Values estimated by a neural network for known or invented materials (not simulated directly).

Within ML-r2SCAN meta-GGA, the Sc<sub>8</sub>Y<sub>2</sub>N<sub>3</sub>(111) surface (C2/m) is found to have a surface energy γ of 1.27 J/m^2. the NaSi<sub>2</sub>N<sub>3</sub>(111) surface (Pbcn) was studied in ML-r2SCAN meta-GGA, where its surface energy γ equals 1.84 J/m^2. Within ML-r2SCAN meta-GGA, the CaC<sub>2</sub>(010) surface (Cmcm) is found to have a surface energy γ of 0.52 J/m^2. Within ML-r2SCAN meta-GGA, the Lu<sub>2</sub>O<sub>3</sub>(010) surface (Cmc2<sub>1</sub>) is found to have a surface energy γ of 1.25 J/m^2. The (013) surface of WRhB4 (Pmma) was studied in ML-r2SCAN meta-GGA, where its surface energy γ equals 2.78 J/m^2. Within ML-r2SCAN meta-GGA, the Li<sub>2</sub>MgO<sub>2</sub>(112) surface (P4<sub>2</sub>/nmc) is found to have a surface energy γ of 1.09 J/m^2. Within ML-r2SCAN meta-GGA, the N<sub>2</sub>Ni<sub>3</sub>Bi(11-20) surface (P-3m1) is found to have a surface energy γ of 0.60 J/m^2. the TiV<sub>2</sub>Mo(100) surface (Immm) was studied in ML-r2SCAN meta-GGA, where its surface energy γ equals 2.54 J/m^2. the Sr<sub>3</sub>Mn<sub>3</sub>AlIn<sub>6</sub>Sn<sub>6</sub>(1-11) surface (P-1) was studied in ML-r2SCAN meta-GGA, where its surface energy γ equals 0.59 J/m^2. the MgGe<sub>64</sub>(110) surface (P-43m) was studied in ML-r2SCAN meta-GGA, where its surface energy γ equals 1.06 J/m^2. The (001) surface of TaNbCrMn (P4mm) was studied in ML-DFT (PBEsol), where its surface energy γ equals 3.23 J/m^2. Within ML-r2SCAN meta-GGA, the Ta<sub>5</sub>Ce<sub>2</sub>(21-1) surface (C2/c) is found to have a surface energy γ of 1.74 J/m^2.